tetragonal Ta2Ni(101)/monoclinic Ba2ZnO3(010) interface; ML-r²SCAN+rVV10 with HSE06 band edges (remark: this method failed a lab check); n-type SBH 1.0 eV
I4/mcm Ta2Ni(101) on Fm-3m SrO(100), fit 2; ML-r²SCAN+rVV10 with HSE06 band edges (remark: this method failed a lab check); n-type SBH 0.6 eV
P-3m1 Ti2O(01-11) on 4H SiC(0001)A; ML-r²SCAN+rVV10 with HSE06 band edges (remark: this method failed a lab check); n-type SBH 1.6 eV
Td-WTe2(001)/trigonal SrMg2Bi2(0001) interface; ML-r²SCAN+rVV10 with HSE06 band edges (remark: this method failed a lab check); n-type SBH 1.2 eV
tetragonal Ta2B(001)/cubic GaP(111)B interface; ML-r²SCAN+rVV10 with HSE06 band edges (remark: this method failed a lab check); n-type SBH 1.4 eV
α2-Ti3Al(0001)/orthorhombic AlGaN2(010) [wurtzite (10-10)] interface; ML-r²SCAN+rVV10 with HSE06 band edges (remark: this method failed a lab check); n-type SBH 1.6 eV
tetragonal Nb5Se4(110)/orthorhombic BiInO3(100) interface; ML-r²SCAN+rVV10 with HSE06 band edges (remark: this method failed a lab check); n-type SBH 1.3 eV
WC-type MoP(10-10)/rhombohedral SrCeN2(10-14) interface; ML-r²SCAN+rVV10 with HSE06 band edges (remark: this method failed a lab check); n-type SBH 0.6 eV
rutile IrO2(110)/orthorhombic Li2PdO2(001) interface; ML-r²SCAN+rVV10 with HSE06 band edges (remark: this method failed a lab check); n-type SBH 1.9 eV
cubic VN(100)/SiC(110) (F-43m) interface; ML-r²SCAN+rVV10 with HSE06 band edges (remark: this method failed a lab check); n-type SBH 0.8 eV
P63/mmc Ti2AlC(0001) on Fm-3m NaCl(110), fit 2; ML-r²SCAN+rVV10 with HSE06 band edges (remark: this method failed a lab check); n-type SBH 0.7 eV
hexagonal C(0001)/orthorhombic RuGa2(001) interface, fit 2; ML-r²SCAN+rVV10 with HSE06 band edges (remark: this method failed a lab check); n-type SBH 0.8 eV